Machine-learning estimates for possibly hypothetical materials (not first-principles results)

[ML-r²SCAN+rVV10 with HSE06 band edges] TaSb2(20-1)/GdScO3(100) (remark: this method failed a lab check; 4f levels left out): n-type barrier height = 2.7 eV
[ML-RPBE] In3ScZr2(201) slab (Cmmm, no. 65): DFT-RPBE adsorption energy E_ads of C = 1.8 eV
[ML-r²SCAN] Ga2AsSb(110) with a NbAl3 overlayer: specific interface energy γi = 1.3 J/m2
[ML-r²SCAN] WZnZr(121) slab (Imma, no. 74): vacuum work function = 4.0 eV
[ML-r²SCAN+rVV10] Pb(100)/Ti3AlC(100) stack, coincidence cell 3 (remark: this method failed a lab check): interfacial work of separation = 1.9 J/m2
[ML-HSE06+D3] Gd5O36Sc10Y9 (P-1, no. 2) (remark: without LO-TO splitting): maximum zone-center phonon frequency (no LO-TO splitting) = 690 cm-1
[ML-r²SCAN with HSE06 band edges] ZnO(0001) with a GeIr12 overlayer (remark: this method failed a lab check): n-type barrier height = 0.8 eV
[ML-r²SCAN+rVV10] Pa2H2SeS2 (Pmmm): predicted band gap = 0.0 eV
[ML-GW (G0W0@HSE06)] Ge2HfO6 (P42/mnm, no. 136): predicted band gap = 5.3 eV
[ML-HSE06 + spin-orbit coupling] AlGaP (Al content 81.25%)/AlGaP (Al content 18.75%) interface grown on InP(001) (remark: this method failed a lab check): VBO (first layer relative to the second layer) = -0.3 eV
[ML-r²SCAN with HSE06 band edges] ZnO(10-10) with an Er3Si5 overlayer (remark: this method failed a lab check; 4f levels left out): n-type barrier height = -0.4 eV
[ML-r²SCAN] largely disordered AlLu on amorphous Al2O3 (remark: a learned potential made the glass): unrelaxed work of separation = 3.6 J/m2
[ML-r²SCAN+rVV10] AgC8N16Na15(001) slab (Cm, no. 8): ionization potential = 3.6 eV
[ML-r²SCAN+rVV10] Mg3P2(100)/Zn(0001) stack (remark: this method failed a lab check): interfacial work of separation = 1.0 J/m2
[ML-r²SCAN] Al4Cu13ThZn3 (Amm2, no. 38): Drude plasma energy ħΩ_p = 4.0 eV
[ML-r²SCAN with HSE06 band edges] Bi2Cs3Y (Ibam, no. 72), Bi monovacancy (V_Bi) (remark: further charges may be stable): (+/0) charge transition level above the VBM = 0.9 eV
[ML-r²SCAN] Ba3TeO7 (P4/mbm), (101) surface: specific surface energy = 0.6 J/m2
[ML-r²SCAN+rVV10] Sb(0001) on NbN(110) (rock salt structure) (remark: this method failed a lab check): interfacial work of separation = 1.4 J/m2
[ML-HSE06] F6NaNpRb (P-31c, no. 163): predicted band gap = 4.3 eV
[ML-HSE06] amorphous Ge26Ga14S60 (remark: a learned potential made the glass): predicted band gap (tail states excluded) = 2.7 eV
[ML-r²SCAN+rVV10] amorphous Si0.51Y0.34Al0.15O0.48N0.85 (remark: a learned potential made the glass): E_form = -2.1 eV per atom
[ML-r²SCAN] Al6Ba5H36Sr4 (R3m, no. 160): effective hole mass = 2.2 m_e
[ML-r²SCAN+rVV10, without spin-orbit coupling, over all directions] Ag3K12O16Pa2ReSe (P21/c, no. 14): CBM effective mass = 5 m_e
[ML-r²SCAN] Ga5HoRu (P4/mmm, no. 123): modulus of rigidity (G) = 58 GPa
[ML-r²SCAN+rVV10 with HSE06 band edges] NbPd3(112)/tetragonal GeO2(100) (remark: this method failed a lab check): n-type barrier height = 0.3 eV
[ML-r²SCAN+rVV10 with HSE06 band edges] Nb(110)/hexagonal MoTe2(0001) (remark: this method failed a lab check): n-type barrier height = 0.4 eV
[ML-r²SCAN] NbW3Mo8 (Cmmm), Mo and W on each other's sites, charge: 0: ΔE for site exchange of a nearby atom pair = -0.1 eV
[ML-HSE06] Br4NaTl(001) slab (Pnna, no. 52), from the bulk band edges: ionization potential = 7.9 eV
[ML-r²SCAN+rVV10] C6H12CaO12Zn (C2/c): CBM effective mass = 6 m_e
[ML-r²SCAN+rVV10] La5NiTe2 (Pbam): formation energy = -1.0 eV per atom
[ML-r²SCAN] Cr3Cs2Se4 (Cm, no. 8) (remark: without LO-TO splitting): maximum zone-center phonon frequency (no LO-TO splitting) = 293 cm-1
[ML-r²SCAN+rVV10] C18H8N4O2 (P1, no. 1): effective hole mass = 4 m_e